To the reader: each result here is what a machine-learned model estimates the named functional would give, not a calculation or measurement. Some random noise has been added.

With ML-HSE06, the complex binding energy (sum of the two neutral formation energies minus that of the neutral pair) for a single Sc atom replacing Ga in the first coordination shell of a vacancy on the Zn sublattice in crystalline InGaZnO4, with Ga and Zn ordered in rows is about -0.10 eV.
In the ML-HSE06 description of W substituting for Mo immediately neighbouring one Zr atom in place of a host Mo atom in monolayer MoS2, the complex binding energy (sum of the two neutral formation energies minus that of the neutral pair) is 0.85 eV.
In the case of zinc-blende ZnS with the Au-on-Zn substitution sitting right next to substitutional Mn on the Zn site, the neutral-state binding energy from ML-HSE06 is 3.3 eV.
For the nearest-neighbour configuration of one Hf atom in an interstitial position and Sb at a site normally held by O in SrTiO3 (I4/mcm), the neutral-pair binding energy (positive when the pair is more stable than its separate neutral parts) at the ML-HSE06 level of theory is 3.07 eV.
In the case of the Bi-on-Si substitution and Te substituting for O on neighbouring sites in α-quartz SiO2, the pair dissociation energy (energy needed to split the neutral pair into isolated neutral defects) from ML-HSE06 is 1.16 eV.
Estimated neutral-pair binding energy (positive when the pair is more stable than its separate neutral parts) for the Br-on-O substitution as a nearest neighbour of a vacancy left by a missing Ge atom in rutile GeO2 (ML-HSE06): 8.0 eV.
Question: For a complex of Mn at an interstitial site and a single In atom replacing Zn at nearest-neighbour separation in wurtzite ZnO, what is the association energy (energy released on pairing, with all species neutral) in ML-HSE06? Answer: about 0.1 eV.
For a system consisting of one Si atom in place of a host Zn atom adjacent to the Cr interstitial in ZnSe (F-43m), the ML-HSE06 pair binding energy (energy of the isolated neutral defects minus that of the neutral pair) is 1.2 eV.
Turning to the nearest-neighbour configuration of the Li interstitial and one H atom in place of a host O atom in rock-salt MgO, the ML-HSE06 pair dissociation energy (energy needed to split the neutral pair into isolated neutral defects) amounts to 2.68 eV.
The ML-HSE06 prediction for the neutral-state binding energy of the first-neighbour pair formed by a single Ge atom replacing Si and Br occupying one N site in Si3N4 is 1.45 eV.
For reference, the ML-HSE06 neutral-pair binding energy (positive when the pair is more stable than its separate neutral parts) for a complex of an adsorbed N atom and Ge on the Mo sublattice at nearest-neighbour separation in monolayer MoSe2 is 1.2 eV.
If ML-HSE06 is used for bixbyite In2O3 with Sb on the In sublattice sitting right next to Li at a site normally held by In, the resulting association energy (energy released on pairing, with all species neutral) is 4.1 eV.
Note on Mg substituting for Hf next to As substituting for O in polar orthorhombic HfO2: binding energy (cost of moving the two defects far apart, all species neutral) with ML-HSE06 is about 2.5 eV.
